Surrogate-model predictions

formula  functional  remark  interfacial work of separation [J/m²]
P63/mmc Os(0001) on R-3c AlF3(10-14)  estimated r2SCAN+rVV10  this method failed a lab check: work of separation  0.6
Pt(100) (Fm-3m) with a HfTe3(001) (P21/m) overlayer  estimated r2SCAN+rVV10  -  1.9
Cr(110)/CdF2(111) (fluorite type) interface  estimated r2SCAN+rVV10  this method failed a lab check: a work of adhesion's change between two substrates  1.7
P-421c Pd4Se(100) on F-43m GaN(110)  estimated r2SCAN+rVV10  this method failed a lab check: work of separation  2.3
P42/mnm Ti2N(111) on P63/mmc Tm(0001)  estimated r2SCAN+rVV10  -  3.2
Pd4Se(110) (P-421c) with a V3B2(100) (P4/mbm) overlayer  estimated r2SCAN+rVV10  -  5
Bi2O2Se(103) (I4/mmm) with a Co2FeAl(110) (Fm-3m) overlayer  estimated r2SCAN+rVV10  this method failed a lab check: work of separation  1.6
BaTiO3(100) (Amm2) with a TiPtGe(110) (F-43m) overlayer  estimated r2SCAN+rVV10  -  2
NbIr(110) (P4/mmm) with a NiSi(001) (Pnma) overlayer  estimated r2SCAN+rVV10  -  4.6
Fm-3m Ir(110) on Pm-3m TmMg(100)  estimated r2SCAN+rVV10  -  5
ZrS2(0001) (P-3m1) with a GaN(110) (F-43m) overlayer  estimated r2SCAN+rVV10  -  0.4
RbLaO2(10-14) (R-3m) with a Zr(0001) (P63/mmc) overlayer  estimated r2SCAN+rVV10  this method failed a lab check: work of separation  1.2
Pnma NiSi(011) on Pm-3m CoAl(100)  estimated r2SCAN+rVV10  -  5
C2/c Ba2ZnO3(001) on R-3m RbDyO2(10-14)  estimated r2SCAN+rVV10  -  0.8
P42/mnm MoO2(100) on Cmcm Sr2Ta2O7(010)  estimated r2SCAN+rVV10  this method failed a lab check: work of separation  0.5
Na2O(110) (Fm-3m) with a Co(0001) (P63/mmc) overlayer  estimated r2SCAN+rVV10  this method failed a lab check: work of separation  1.2